| Compound | Space group | Theory | Absorptive part of the interband relative permittivity at 2 eV |
|---|---|---|---|
| CuRhNiV | I-4m2 | ML-DFT-r2SCAN | 41.4 |
| BGa | Pm-3m | ML-DFT-r2SCAN | 11.7 |
| Cu6MgP4 | P-6m2 | ML-DFT-r2SCAN | 10.6 |
| MgHf6La2Sr6 | Amm2 | ML-DFT-r2SCAN | 15.7 |
| ordered Hf0.5Zr0.5GeAs | Pm | ML-DFT-r2SCAN | 16.9 |
| ordered CaMg0.5Zn0.5MnAl5 | C222 | ML-DFT-r2SCAN | 29.7 |
| CuPd4Sc3 | R-3m | ML-DFT-r2SCAN | 7.7 |
| Ti5TaW4 | C2/m | ML-DFT-r2SCAN | 18.6 |